Neural-network predictions for materials that may not exist (not calculations):

the zircon-type terbium arsenate (001) surface was studied in ML-r²SCAN+rVV10, where its surface energy equals 1.12 J m-2.

a-Sb0.48Si0.25Te0.21S0.06 was studied in ML-r²SCAN+rVV10 (remark: a learned potential made the glass), where its Young's modulus of elasticity equals 31.8 GPa.

Within ML-r²SCAN+U, CaAgGaF6 (P-31c) is found to have a bulk elastic modulus of 55 GPa.

Sn3As2Te (P-3m1) was studied in ML-r²SCAN+rVV10, where its ω_p equals 7.10 eV.

the Gd-Fe-Sn compound GdFeSn (P6_3mc) was studied in ML-r2SCAN, where its ω_p equals 1.91 eV.

Within ML-r²SCAN+rVV10, amorphous B13.6Si10.4Ca10Al6O60.1 (remark: a learned potential made the glass) is found to have a ρ of 2.52 g/cm³.

amorphous Hf69Al31 oxynitride with 31% N was studied in ML-r2SCAN (remark: a learned potential made the glass), where its dielectric constant κ (static) equals 18.9.

Within ML-DD-RSH-CAM, Al on Zn's site in Cu2ZnSiS4 (Pmn21) (remark: further charges may be stable) is found to have a trap level E_t − E_v (+1/0) of 2.91 eV.